Properties predicted by machine learning for real and hypothetical materials (not first-principles results)

ML-DFT (r2SCAN) run on Fe2PtY3 (space group P-3m1, No. 164) finished: transverse speed of sound = 2.04 km s⁻¹
ML-DFT (r2SCAN) run on As3NbO12Zr (space group R3c, No. 161) finished: transverse speed of sound = 2.98 km s⁻¹
ML-r2SCAN+rVV10 run on Ba4As3 (space group I-43d) finished: transverse speed of sound = 1.72 km s⁻¹
ML-r2SCAN+rVV10 run on Ac3LaSeS3 (space group P4/nmm) finished: transverse speed of sound = 2.22 km s⁻¹